Learned estimates of DFT results for real and hypothetical materials (not simulated directly)

We ran ML-r²SCAN on orthorhombic Fe7Y3Ge2 in Cmmm, no. 65 and found that its interband ε2 (1.5 eV) is 26.2.
When tetragonal Zn5AgBa4 in P4/mmm, no. 123 is calculated with ML-r²SCAN, the mean interband ε2 from 800 to 2500 nm is 28.8.
We ran ML-HSE06+D3 on monoclinic Ba2P2Se6 (barium hexaselenohypodiphosphate) in P2_1/c, no. 14 and found that its predicted band gap with spin-orbit coupling is 3.10 eV.
When monoclinic Al2Cu2Ni3 in C2/m, no. 12 is calculated with ML-r²SCAN, the resistivity times mean free path along best axis is 8.0 ×10⁻¹⁶ Ω m².